Estimates, from a fitted model

For each compound: ML-estimated band gap E_g [eV]; ML-estimated melting point [K]
Cu0.65InMn0.35Te2 = 1.1 990
Cd0.5Zn0.09S0.91Te0.5 = 1.8 860
La4Nb2PdS12 = 1.0 1600
MgSiAg2S4 = 3.3 1200
Cu2Ge0.85Sn0.15S3 (Cc, No. 9) = 1.5 1100
GeS1.6Te0.4 = 2.4 890
RbNbMoO6 (Fd-3m, No. 227) = 3.2 1400
MgTi2(NO5)2 = 3.3 980
potassium scandium double tungstate = 4.3 1500
La2CoGaS6 = 1.3 1500
NiH4C6S2 = 2.8 530
BiHSe = 0.75 620
K4Cu9(InS3)4 = 1.8 1100
Rb3ZnCl5 = 6.4 790
Ga3Te2S = 1.7 1100
BaZr0.69Fe0.31O3 = 2.5 2200